| formula | symmetry | functional | ρ [g/cm³] |
|---|---|---|---|
| PdSc7B24O48 | P1 | ML-r²SCAN | 2.60 |
| Mn6CoRu5 | Immm | ML-r²SCAN | 9.5 |
| (SiF3)(BF4) | Cmmm | ML-optB86b-vdW | 2.32 |
| ZrV2Fe3Si3 | Pmc2_1 | ML-GGA-PBEsol | 6.59 |
| Zr4IrTe8 | C2/m | ML-r2SCAN+rVV10 | 7.34 |
| CeYS3 | Pnma | ML-r²SCAN | 4.57 |
| Ba3SiS5 | Pnma | ML-r2SCAN+rVV10 | 4.09 |
| C7H5Br2NO2 | P-1 | ML-r2SCAN+rVV10 | 2.36 |
| Sr2PdMg4Si3 | R3 | ML-r²SCAN | 3.40 |
| Zn2Sb2S6 | C2/m | ML-HSE | 4.05 |
| YTc2B6 | Immm | ML-r²SCAN | 6.47 |
| C7H8CsNO3 | P2_1/c | ML-r2SCAN+rVV10 | 2.18 |
| Ag4Zn2AlSn | P4/mmm | ML-r²SCAN | 8.57 |
| AgZn2GaSe4 | Pm | ML-r²SCAN | 5.45 |
| La4Hf4FeO15 | P2_1 | ML-r2SCAN+U | 7.94 |
| KBaMnCo2O7 | I-4 | ML-r2SCAN+U | 4.22 |